Machine-learning estimates (not calculations)

ML-r²SCAN run on B₂W₃N₂ (Pnma) finished: orientation-averaged linear expansion coefficient α(300 K) = 4.3 10⁻⁶/K
ML-r²SCAN run on PdSnSe (Pca2₁) finished: formation energy per atom = -0.52 eV/atom
ML-r²SCAN run on Ca₂TiPt₂ (P4/mbm) finished: formation energy per atom = -0.79 eV/atom
ML-r²SCAN run on InGaP₂(110)/Ti₃Ir interface finished: interfacial energy = -0.23 J/m²
ML-r²SCAN run on amorphous N42B42Cr6Mo10 (remark: a learned potential made the glass; the modulus is about 15% above a fully relaxed glass's) finished: tensile modulus = 170 GPa
ML-r²SCAN run on BaAu6Ge2 (P4/mmm), (110) surface finished: F adsorption energy (r2SCAN) = -1.17 eV
ML-r²SCAN run on NiIr₂ (Cmmm) finished: compression modulus = 317 GPa
ML-r2SCAN+rVV10 run on amorphous Ga46Zn33Sb21 oxide (remark: a learned potential made the glass) finished: material density = 5.61 g/cm^3